Estimated by a model fitted to DFT

{"compound": "α-Al2O3", "system": "one Fe atom in an interstitial position with one Hf atom in place of a host Al atom as its nearest neighbour", "method": "estimated HSE06", "neutral-state association energy [eV]": 1.1}
{"compound": "beta-Ga2O3", "space_group": "C2/m", "system": "extra N atom between lattice sites directly beside the Li_Ga substitutional defect", "method": "estimated HSE06", "remark": "shallow levels aren't counted", "thermodynamic 0/-1 level above the valence band [eV]": 2.33}
{"compound": "C", "system": "vacancy-assisted Ni on C sites (with V_C) in charge state 0, diamond-cubic", "method": "ML-HSE06", "migration barrier [eV]": 7.58}
{"compound": "quartz-type GeO2", "system": "nearest-neighbour pair of Be on the Ge sublattice and a single Fe atom replacing Ge", "method": "surrogate HSE06", "remark": "shallow levels aren't counted", "transition level for -2/-3 relative to the VBM [eV]": 4.85}
{"compound": "LaAlO3", "space_group": "R-3c", "system": "+5 state of interstitially diffusing Sb, rhombohedral", "method": "ML-predicted HSE06", "migration enthalpy [eV]": 2.99}
{"compound": "HfO2", "space_group": "Pca21", "system": "interstitial H atom as a nearest neighbour of the Cu_i defect", "method": "ML-HSE06", "pair binding energy for a Fermi level at the host's own trapped hole's level [eV]": -0.51}
{"compound": "SiC", "system": "vacancy-assisted Mo on Si sites (with V_Si) in charge state -2, 4H", "method": "surrogate r2SCAN", "kinetic barrier to long-range diffusion [eV]": 3.81}
{"compound": "wurtzite gallium mononitride", "space_group": "P6_3mc, #186", "system": "pair made of Al incorporated on the Ga sublattice and a vanadium interstitial", "method": "ML-predicted HSE06", "remark": "shallow levels aren't counted", "transition level above valence band (+2/+1) [eV]": 2.11}
{"compound": "α-quartz SiO2", "system": "I atom occupying an O site next to a N interstitial", "method": "surrogate HSE06", "remark": "shallow levels aren't counted", "ε(+1/0) referenced to the valence band edge [eV]": 2.94}
{"compound": "sphalerite-type CdTe", "system": "nearest-neighbor pair of substitutional Mg on the Cd sublattice and Ga substituting for Cd", "method": "ML-estimated HSE06", "defect-pair binding energy for Ga_Cd(+1) + Mg_Cd(0) → Ga_Cd–Mg_Cd(+1) [eV]": 0.06}
{"compound": "litharge-type SnO", "system": "C on O's site next to Ga on O's site", "method": "ML-predicted HSE06", "remark": "shallow levels aren't counted", "transition level above valence band (+3/+1) [eV]": 0.29}
{"compound": "beta-Si3N4", "space_group": "P63/m", "system": "Sc atom occupying a Si site beside Hf replacing a Si atom", "method": "ML-estimated HSE06", "remark": "shallow levels aren't counted", "transition level above valence band (0/-1) [eV]": 0.68}
{"compound": "zinc oxide (ZnO)", "system": "vanadium at an interstitial site complexed with an In-for-Zn substitution", "method": "ML-estimated HSE06", "remark": "shallow levels aren't counted", "ε(1+/2+) − E_v [eV]": 2.37}
{"compound": "wurtzite AlN", "space_group": "P63mc", "system": "Fe_Al-Y_Al pair", "method": "surrogate HSE06", "Fermi-level-dependent binding energy at mid-gap [eV]": 0.09}
{"compound": "bixbyite In2O3", "system": "Be_In substitutional defect and substitutional Ta on the In site on neighbouring sites", "method": "ML-estimated HSE06", "remark": "shallow levels aren't counted", "CBM-referenced depth of ε(+2/+1) [eV]": 2.1}
{"compound": "bulk hexagonal BN", "system": "complex of a B atom occupying a N site and substitutional P on the N sublattice", "method": "ML-estimated HSE06", "pair binding energy for a Fermi level at the valence band's top [eV]": 1.57}